In what follows, the ML-estimated electronic dielectric constant of Rb2Sr2Mo3O12 [P213] is taken as 2.94.
Here we consider NaY1.8As0.2O4, which has an ML-estimated fundamental gap of 4.13 electron volts.
Assume the ML-estimated lattice contribution to the thermal conductivity of As2MgNi2 is 1.84 W m⁻¹ K⁻¹.
Regarding orthorhombic AlN4PZn2 (space group Pmn2_1), its ML-estimated Debye temperature is 624 K.
Sr2Zn0.9Cu0.1B2O6 has an ML-estimated bandgap of approximately 3.91 eV.
Sn5Ta6; ML-estimated bulk modulus; 71 GPa
- Zr6Pt7Al16 (Fm-3m): ML-estimated formation enthalpy ~ -0.95 eV/atom
The room-temperature ML-estimated Young modulus for neodymium pyrogermanate (Nd2Ge2O7) is approximately 160 GPa.